Estimates, from a fitted model

For each compound: ML-estimated heat conductivity [W/(m K)]; ML-estimated Debye temperature θ_D [K]; ML-estimated average atomic volume [Å³]; ML-estimated bulk modulus [GPa]; ML-estimated highest phonon frequency [cm⁻¹]
Fe0.855Cr0.095O, 3.6 480 10.23 162 580
FeInO4Sn, 3.7 390 12.93 137 690
As2Zr3, 4.4 320 19.68 124 290
Pt11Se4, 8 200 16.63 154 240
NiPt2O3, 14 320 11.07 226 660
CdCrP, 4.1 290 17.22 81 360
CsRbS, 0.75 140 38.0 17.3 160
Yb3Al5S0.01O11.99, 6.8 610 10.59 188 860